Predictions of a model fitted to DFT for possibly hypothetical materials (not calculations):

Compound; Space group; Method; Result
rubidium sodium holmium oxide Rb₂Na₃Ho₅O₁₀; #8; ML-HSE06; clamped-ion dielectric permittivity ε(∞) 3.26
ThOS; #129; ML-r2SCAN; electronic contribution to the dielectric constant from r2SCAN 6.62
Ba₃MgSb₂O₉; #194; ML-r2SCAN; clamped-ion dielectric permittivity ε(∞) 3.69
Ba2LiTl3S4; P-1; ML-HSE06; clamped-ion dielectric permittivity ε(∞) 6.09
KZn2(AlO3)Br2; R32; ML-r2SCAN; clamped-ion dielectric permittivity ε(∞) 2.63
BaP₂O₆; #12; ML-HSE06; clamped-ion dielectric permittivity ε(∞) 2.51
Ge3As2Se3; P-1; ML-r2SCAN; clamped-ion dielectric permittivity ε(∞) 9.1
indium gallium fluoride InGa₂F₉; #165; ML-r2SCAN; electronic contribution to the dielectric constant from r2SCAN 2.19